# Surrogate-model predictions for real and hypothetical materials

[ML-HSE06 with spin–orbit coupling] Al0.9375Ga0.0625As/Ge0.875Sn0.125 on GaAs(110) (remark: this method failed a lab check): hole barrier from the first layer into the second = -1.47 eV
[ML-r²SCAN] ZrWSi (Pnma): plasma frequency = 3.25 eV
[ML-r2SCAN+rVV10 with HSE06 band edges] CaZn2Sb2 (P-3m1), Mg-on-Ca substitution (remark: further charges may be stable): transition level above valence band (0/-1) = 0.58 eV
[ML-r²SCAN] CaZnGe(0001) (P63/mmc): work function = 1.60 eV
[ML-r²SCAN] Ba6AgAu5 (Immm): bulk modulus = 33.9 GPa
[ML-r²SCAN] Hf3Al2N (P4132), (211) surface: work function = 3.63 eV
[ML-r2SCAN+rVV10] YCu5(10-10)/SnO(001) (remark: this method failed a lab check): work of separation = 1.21 J/m²
[ML-r2SCAN+rVV10] Al22.6B13.6Nb2.7O61.1 glass (remark: a learned potential made the glass): formation energy = -2.93 eV/atom